## monoclinic Ti5Mn2Ir5 (space group P2/m)
ML-r2SCAN meta-GGA results
bulk modulus: 204 GPa

## monoclinic Sc6PtSe5 (space group C2/m)
ML-r2SCAN meta-GGA results
predicted bandgap: 0.00 eV

## hafnium silicon titanium oxide glass (Hf0.4Si0.31Ti0.29O2)
ML-r2SCAN meta-GGA results
remark: a learned potential made the glass
static k value: 13.6

## NbV2Ga3 (space group Cmmm), (170) surface
ML-r2SCAN meta-GGA results
DFT-r2SCAN OOH adsorption energy: 2.35 eV

## monoclinic Ba2Bi2SeBr2O3 (space group C2/c)
ML-r²SCAN+rVV10, quasi-harmonic to first order results
mean linear thermal expansion coefficient at 300 K from r2SCAN: 16.9 10⁻⁶/K

## In0.125Ga0.875As0.75P0.25/Ga0.5625In0.4375P interface, (001) orientation, at the in-plane lattice constant of GaAs
ML-HSE06 + spin-orbit coupling results
remark: this method failed a lab check
valence band discontinuity ΔE_v (positive if higher in the first layer): 0.39 eV

## Ti4C2PSe (space group P-6m2)
ML-r2SCAN meta-GGA results
heat of formation: -1.19 eV atom⁻¹

## cubic HgCu3Sn4O12 (space group Im-3)
ML-r2SCAN meta-GGA results
remark: without LO-TO splitting
highest optical phonon frequency at Γ: 693 1/cm